As2 Mg1 Pd5 Y1 [P4/mmm]
functional: ML-DFT (r2SCAN)
rigidity modulus: 43.2 GPa

Hf15 O32 W1 [P1]
functional: ML-DFT (r2SCAN)
rigidity modulus: 106 GPa

O5 Ru1 Y2 [C2/m]
functional: ML-DFT (r2SCAN)
rigidity modulus: 63 GPa

Zn2Cd3 [R3]
functional: ML-DFT (r2SCAN)
rigidity modulus: 19.5 GPa

In1 Nb1 Ti1 V1 [F-43m]
functional: ML-DFT (r2SCAN)
rigidity modulus: 52 GPa

Ba3 Mo2 O9 Zn1 [C2]
functional: ML-r2SCAN+U
rigidity modulus: 69 GPa

Br2 Te1 Zr2 [P63/mmc]
functional: ML-DFT (r2SCAN)
rigidity modulus: 16.8 GPa

La23 Rh20 [P-3m1]
functional: ML-DFT (LDA)
rigidity modulus: 23.1 GPa